Approximate values from a learned model for real and hypothetical materials (not simulated directly)

- manganese silicide (Mn2Si) (C2/m, no. 12), (201) face: ML-DFT (r2SCAN) azimuthally averaged tensile surface stress 0.76 N/m
- Ir9Si4B2 (I-42m, no. 121), (110) face: ML-DFT (r2SCAN) azimuthally averaged tensile surface stress 2.40 N/m
- Ca-Gd-V-Rh compound Ca2Gd3VRh3 (P-3m1, no. 164), (10-10) face: ML-DFT (r2SCAN) azimuthally averaged tensile surface stress 0.71 N/m
- strontium iodide (Pnma, no. 62), (101) face: ML-r2SCAN+rVV10 azimuthally averaged tensile surface stress 0.25 N/m
- Mo4GaV4TiO10 (I4/m, no. 87), (110) face: ML-r2SCAN+U azimuthally averaged tensile surface stress 1.07 N/m
- HfTi3P4 (Cmmm), (110) surface: ML-DFT (r2SCAN) azimuthally averaged tensile surface stress 0.55 N/m
- barium mercury molybdenum oxide (Ba2HgMoO6) (C2/m, no. 12), (20-1) face: ML-DFT (r2SCAN) azimuthally averaged tensile surface stress 0.09 N/m
- sodium lithium vanadium oxide (NaLi3V4O12) (C2, no. 5), (100) face: ML-DFT (r2SCAN) azimuthally averaged tensile surface stress -0.23 N/m